| Formula | Symmetry | Method | Magnetization [T] |
|---|---|---|---|
| YNiO3 (yttrium nickelate) | Imma, No. 74 | ML-r2SCAN+U | 0.217 |
| Be8Cu2Bi3O14 | I4_1/amd, No. 141 | ML-r2SCAN+U | 0.021 |